{"formula": "Sr₂IrO₅", "sg": "Pna2₁, orthorhombic", "case": "Ir on the Sr site (Ir_{Sr})", "xc": "ML-DD-RSH-CAM", "remark": "further charges may be stable", "(1+/0) CTL above the VBM [eV]": 2.11}
{"formula": "KTcO4", "sg": "I41/a", "case": "N on O's site", "xc": "ML-r2SCAN with HSE06 band edges", "remark": "further charges may be stable", "(1+/0) CTL above the VBM [eV]": 2.20}